Neural-network predictions for materials that may not exist.

When InSb(P2O7)2 (Pna21) is calculated with ML-HSE, the estimated bandgap is 5.29 eV.
We ran ML-HSE on HfTeO3 (Pnma) and found that its estimated bandgap is 2.68 eV.